Machine-learning estimates, not calculations

orthorhombic Si2N2O, first-neighbour pair formed by the Ta_Si substitutional defect and the Cl_N substitutional defect | ML-HSE06 | neutral binding energy: 1.15 eV
zinc-blende AlAs [F-43m], interstitial Al next to interstitial Ni | estimated HSE06 | binding energy (positive if they attract) (Al_i(+1) + Ni_i(0) → Al_i–Ni_i(+1)): 0.42 eV
C-type Y2O3, interstitial H with Cl on the O sublattice as its nearest neighbour | ML-estimated HSE06 | complex binding energy with E_F at the conduction band's bottom: -0.02 eV
wurtzite GaN [P63mc], Ta atom occupying a Ga site paired with substitutional Zn on the Ga sublattice | ML-HSE06 | pair binding energy at total charge 0: 0.65 eV
zinc-blende GaSb, As on Ga's site next to Si on Sb's site | ML-HSE06 | binding energy for all-neutral constituents: 0.8 eV
α-Al2O3 [R-3c], Ge substituting for Al next to the Cl_i defect | estimated HSE06 | stabilization energy of the pair in Ge_Al(+1) + Cl_i(-1) → Ge_Al–Cl_i(0): 0.95 eV
h-BN, Ge on B's site next to interstitial H | estimated HSE06 | binding energy of the 0 complex: 2.91 eV
monoclinic ZrO2 [P21/c], Ge on Zr's site next to Si on Zr's site | estimated HSE06 (remark: shallow levels aren't counted) | transition level for +1/0 relative to the VBM: 0.81 eV
wurtzite BeO [P63mc], interstitial Cl next to interstitial Cr | estimated HSE06 | neutral complex dissociation energy: 2.23 eV
monoclinic HfO2, single Cr interstitial and substitutional Zr on the Hf site on neighbouring sites | ML-predicted HSE06 | binding energy in the neutral charge state: 0.1 eV
La2O3, Nb(i), q = +2, hexagonal | ML-estimated HSE06 | migration barrier: 1.57 eV
2H-AlN, Nb occupying one Al site and one Mn atom in an interstitial position side by side | ML-predicted HSE06 | binding energy, neutral complex from neutral partners: 1.09 eV
silicon, extra, interstitial Si atom beside a Pd_Si substitution | estimated HSE06 | binding energy for E_F pinned at the conduction band's bottom: 2.32 eV
rutile SnO2, Mg on the Sn site next to an extra, interstitial Cu atom | ML-HSE06 | binding energy (attraction positive) for Mg_Sn(-1) + Cu_i(+2) → Mg_Sn–Cu_i(+1): 2.6 eV
Hf0.5Zr0.5O2 in hafnia's polar orthorhombic form, with Hf and Zr in alternate (001) planes, substitutional Be on the Zr site and C at a site normally held by Zr side by side | ML-estimated HSE06 | binding energy for all-neutral constituents: 1.47 eV
rutile GeO2 [P42/mnm], 1NN complex of the Sr_Ge substitutional defect with the As-on-Ge substitution | ML-HSE06 (remark: shallow levels aren't counted) | +2/+1 ionization level above the VBM: 0.15 eV